Surrogate-model predictions

TiSi2 (111) (Fddd)/cubic AlAs (110) junction by ML-predicted r²SCAN+rVV10 (remark: this method failed a lab check: work of separation) → interface separation energy 1.1 J/m2
Pm-3m YMg(110) on Fd-3m MgSc2S4(110) by ML-predicted r²SCAN+rVV10 (remark: this method failed a lab check: work of separation) → interface separation energy 1.6 J/m2
α-Pt2Si (100)/hexagonal Tm (10-11) junction by ML-predicted r²SCAN+rVV10 → interface separation energy 4.3 J/m2
Cmcm CaAg(010) on Fm-3m Li2S(111) by ML-predicted r²SCAN+rVV10 (remark: this method failed a lab check: work of separation) → interface separation energy 0.5 J/m2
hcp Os (10-11)/cubic ThN (111) junction by ML-predicted r²SCAN+rVV10 → interface separation energy 4.6 J/m2
I4/mcm Nb5Si3(101) on Cmc21 Ge2ON2(110) by ML-predicted r²SCAN+rVV10 (remark: this method failed a lab check: work of separation) → interface separation energy 3.3 J/m2
orthorhombic Ti3B4 (001)/orthorhombic Rb2PtS2 (001) junction by ML-predicted r²SCAN+rVV10 (remark: this method failed a lab check: work of separation) → interface separation energy 0.3 J/m2
hexagonal SrPd5 (0001)/B2 HoMg (110) junction by ML-predicted r²SCAN+rVV10 → interface separation energy 4.1 J/m2
hexagonal Nb3Te4 (10-10)/tetragonal SrMoO4 (001) junction by ML-predicted r²SCAN+rVV10 (remark: this method failed a lab check: work of separation) → interface separation energy 0.9 J/m2
P4/mmm FePt(001) on P42/nmc ZrO2(001) by ML-predicted r²SCAN+rVV10 (remark: this method failed a lab check: work of separation) → interface separation energy 2 J/m2
R-3m PtCoO2(01-12) on Fm-3m Co(110) by ML-predicted r²SCAN+rVV10 → interface separation energy 2.9 J/m2
P63/mmc WB2(0001) on Fm-3m Cu(110) by ML-predicted r²SCAN+rVV10 → interface separation energy 4.1 J/m2
hexagonal YB2 (10-11)/trigonal HfSe2 (0001) junction by ML-predicted r²SCAN+rVV10 (remark: this method failed a lab check: work of separation) → interface separation energy 1 J/m2
film of Hf (0001) on RuO2 (110) by ML-predicted r²SCAN+rVV10 (remark: this method has passed no lab check, and failed one on pairs that react) → work of interfacial separation per unit area 5.7 J/m2
orthorhombic W2C (010)/β-TeO3 (01-12) junction by ML-predicted r²SCAN+rVV10 (remark: this method failed a lab check: work of separation) → interface separation energy 6.6 J/m2
Pm-3n V3Si(110) on P6/mmm CoSn(0001) by ML-predicted r²SCAN+rVV10 → interface separation energy 5 J/m2